Machine-learning estimates, not calculations

ML-r²SCAN+rVV10 gives BeTe(110) deposited on CuGaSe2(101) a work of separation W_sep of 0.35 J/m2. ML-r²SCAN+rVV10 gives P4/mmm PdHg(110) on R-3c Al2O3(01-12) (remark: this method failed a lab check: work of separation) a work of separation W_sep of 0.67 J/m2. ML-r²SCAN+rVV10 gives NbGe2(10-11) deposited on MnPt(110) a work of separation W_sep of 2.98 J/m2. ML-r²SCAN+rVV10 predicts that PdAs2(111) deposited on ZrB2(0001) has a work of separation W_sep of 3.87 J/m2. ML-r²SCAN+rVV10 gives TiH2(101) deposited on Rh2P(100) a work of separation W_sep of 4.29 J/m2. ML-r²SCAN+rVV10 gives Fm-3m NbN(100) on R-3m Ti5Al2C3(0001) a work of separation W_sep of 3.59 J/m2. ML-r²SCAN+rVV10 predicts that K2SO4(100) deposited on MgAl2O4(111) has a work of separation W_sep of 1.85 J/m2. ML-r²SCAN+rVV10 predicts that ErMg(110) deposited on NaCl(110) (remark: this method failed a lab check: work of separation) has a work of separation W_sep of 0.81 J/m2.